Machine-learning estimates, not calculations

surrogate hybrid DFT (HSE06) predicts that a defect pair of a Mo atom occupying a Ga lattice site and a S atom occupying an O lattice site in beta-Ga2O3 (C2/m) has a binding energy (positive if they attract) (Mo_Ga(+2) + S_O(0) → Mo_Ga–S_O(+2)) of -0.12 eV.
ML-estimated hybrid DFT (HSE06) gives Al on Hf's site next to Sr on Zr's site in HfZrO4 (Pc) (an ordered alloy) a binding energy (positive if they attract) (Fermi level at the conduction band's bottom) of 0.08 eV.